Estimated by a model fitted to DFT

CaF2 (Fm-3m), S migration by the interstitial mechanism, fluorite-type, charge -2 by ML-estimated HSE06 => migration barrier 0.91 eV
zincblende zinc telluride (F-43m), Fe hopping between interstitial positions, charge state 0 by ML-r²SCAN => migration barrier 0.53 eV
wurtzite beryllium oxide (P63mc), S–vacancy pair moving on the O sublattice, charge state 0 by estimated r²SCAN => migration barrier 5.09 eV
bixbyite yttrium oxide (Ia-3), S–vacancy pair moving on the O sublattice, charge state 0 by estimated r²SCAN => migration barrier 2.4 eV
anatase titanium dioxide (I41/amd), Ru hopping between interstitial positions, charge state +3 by estimated HSE06 => migration barrier 1.49 eV
C54 titanium disilicide (Fddd), F hopping between interstitial positions by surrogate r²SCAN => migration barrier 0.74 eV
monoclinic zirconia (P21/c), B–vacancy pair moving on the Zr sublattice, charge state -5 by ML-HSE06 => migration barrier 2.55 eV
3C-silicon carbide (F-43m), Co–vacancy pair moving on the Si sublattice, charge state +2 by ML-HSE06 => migration barrier 5.58 eV
diamond-cubic silicon (Fd-3m), Zr hopping between interstitial positions, charge state +1 by ML-r²SCAN => migration barrier 2.33 eV
GaN (P63mc), Co migration by the interstitial mechanism, wurtzite, charge 0 by ML-predicted r²SCAN => migration barrier 0.7 eV
Cu (Fm-3m), Cr migration by the vacancy mechanism, fcc, on Cu's site, paired with a vacancy of Cu by ML-predicted r²SCAN => migration barrier 0.75 eV
GeO2 (P3121), C migration by the interstitial mechanism, α-quartz, charge +4 by ML-r²SCAN => migration barrier 1.31 eV
fluorite-type cobalt disilicide (Fm-3m), B–vacancy pair moving on the Co sublattice by ML-estimated r²SCAN => migration barrier 2.51 eV
BAs (F-43m), H migration by the interstitial mechanism, zinc-blende, charge -1 by ML-estimated r²SCAN => migration barrier 1.1 eV
zincblende zinc sulfide (F-43m), W–vacancy pair moving on the Zn sublattice, charge state 0 by ML-r²SCAN => migration barrier 1.91 eV
zincblende cadmium telluride (F-43m), Be–vacancy pair moving on the Cd sublattice, charge state -2 by surrogate HSE06 => migration barrier 1.66 eV
rhombohedral yttrium oxyfluoride (R-3m), Si hopping between interstitial positions, charge state +4 by ML-predicted r²SCAN => migration barrier 2.24 eV
corundum alumina (R-3c), Si hopping between interstitial positions, charge state -2 by ML-r²SCAN => migration barrier 1.97 eV
fluorite-type nickel disilicide (Fm-3m), Pt–vacancy pair moving on the Si sublattice by ML-predicted r²SCAN => migration barrier 2.09 eV
La2O3 (P-3m1), Si migration by the interstitial mechanism, hexagonal, charge -2 by ML-estimated r²SCAN => migration barrier 1.13 eV
ordered zincblende As2GaIn (P-4m2), F hopping between interstitial positions, charge state +1 by surrogate HSE06 => migration barrier 1.49 eV
rutile tin dioxide (P42/mnm), K hopping between interstitial positions, charge state +1 by surrogate r²SCAN => migration barrier 0.37 eV